Compound; Symmetry; Theory; Ratio of bulk to shear moduli (K/G)
Ba2V2Se2O11; P2_1/m; ML-DFT-r2SCAN; 1.96
TiAl13; C2/m; ML-DFT-r2SCAN; 2.66
Rh4CuBi; Cmmm; ML-DFT-r2SCAN; 2.84
La12Y3Te4As2S4O6; P3m1; ML-r²SCAN+rVV10; 1.94
LaHf3NbFe2B6; Pm; ML-DFT-r2SCAN; 1.38
Hf3Cu4Si2; P-62m; ML-DFT-r2SCAN; 1.77
Sr7Y2Al12In7Ir3; Cmmm; ML-DFT-r2SCAN; 1.61
YRhGaSb3; C2; ML-DFT-r2SCAN; 2.17
CaInPb; Pnma; ML-DFT-r2SCAN; 3.36
ErIrB; Pnma; ML-DFT-r2SCAN; 3.06
Nb2AuGa; I4/mmm; ML-DFT-r2SCAN; 3.80
Bi4SiS7; P-3m1; ML-r²SCAN+rVV10; 1.68
Ni2IrPdGe4; Amm2; ML-DFT-r2SCAN; 2.45
Mo2NiSnO6; R3; ML-r²SCAN+U; 2.61
Sr2GaSc8; P-1; ML-DFT-r2SCAN; 1.84
SrY6Sc2; P-62m; ML-DFT-r2SCAN; 1.67
Ni3Ge2Si; Pmmn; ML-DFT-r2SCAN; 2.19
Sc4TiSi3GeW5; Pmm2; ML-DFT-r2SCAN; 1.84
Gd3Au3Sb4; I-43d; ML-r²SCAN+rVV10; 1.98
La16H28Mg3N2O24; P-1; ML-r²SCAN+rVV10; 1.98
MoAl4C3; P-1; ML-DFT-r2SCAN; 1.52
K2NaMnF6; I4/mmm; ML-r²SCAN+U; 1.83
C28H28SbBr2O8; P-1; ML-r²SCAN+rVV10; 2.41
Na3Ba3GaAs4; P63mc; ML-r²SCAN+rVV10; 1.76
Nb5Mo4Mn; P4/mmm; ML-DFT-r2SCAN; 2.78
AuCu3-type NdPt3; -; ML-DFT-r2SCAN; 2.76
La2MnB6C6; P4/mbm; ML-DFT-r2SCAN; 1.47
BiSbB6O12; P2; ML-DFT-r2SCAN; 1.41
Sr4CoTi3; P4/mmm; ML-DFT-r2SCAN; 1.72
Sm3In4Ir12Pd8; Cmcm; ML-DFT-r2SCAN; 2.59
Re2N; Pnma; ML-DFT-r2SCAN; 1.74
Mg2Sc3Ga5Ge5; Cmcm; ML-DFT-r2SCAN; 2.08